Estimates from a network trained on simulations for real and hypothetical materials (not first-principles results)

| Compound | Symmetry | Method | Remark | Result |
|---|---|---|---|---|
| Pd2B contact on AlP(001) | - | ML-r²SCAN with HSE06 band edges | this method failed a lab check | Schottky barrier height for electrons 0.81 eV |
| Ba11Nb6S28(110) surface | P1 | ML-r²SCAN+rVV10 | - | γ_surf 0.51 J/m² |